Surrogate-model predictions

* cubic Mo3Si(100)/cubic K2PtCl6(111): estimated r2SCAN+rVV10 (remark: this method failed a lab check: work of separation) work of separation 1.48 J/m²
* P-62m SrAs(10-10) on Pc Ag2ZnSiS4(010): estimated r2SCAN+rVV10 work of separation 1.11 J/m²
* Y(0001) deposited on baddeleyite-structured HfO2(111): estimated r2SCAN+rVV10 (remark: this method failed a lab check: a work of adhesion's change between two substrates) work of separation 1.96 J/m²
* cubic BaSnO3(110)/cubic Ba2MgWO6(110): estimated r2SCAN+rVV10 work of separation 1.21 J/m²
* I4/mmm NbGa3(112) on I41md NbAs(001): estimated r2SCAN+rVV10 work of separation 3.95 J/m²
* cubic ZrRh3(100)/rhombohedral CuGaO2(01-12): estimated r2SCAN+rVV10 (remark: this method failed a lab check: work of separation) work of separation 2.03 J/m²
* tetragonal Ta2Se(001)/hexagonal Ni3N(0001): estimated r2SCAN+rVV10 work of separation 1.59 J/m²
* RuAl(110) deposited on La2SiO5(−101): estimated r2SCAN+rVV10 (remark: this method failed a lab check: a work of adhesion's change between two substrates) work of separation 1.21 J/m²
* Cmcm BaZnOS(010) on R-3m CuCrO2(1-102): estimated r2SCAN+rVV10 work of separation 1.18 J/m²
* tetragonal Hf2Si(101)/tetragonal BaNb4O6(100): estimated r2SCAN+rVV10 work of separation 3.02 J/m²
* tetragonal Hf3Te2(001)/cubic La2Hf2O7(110): estimated r2SCAN+rVV10 (remark: this method failed a lab check: work of separation) work of separation 0.33 J/m²
* cubic LaZn(110)/tetragonal CuAu(101): estimated r2SCAN+rVV10 work of separation 2.52 J/m²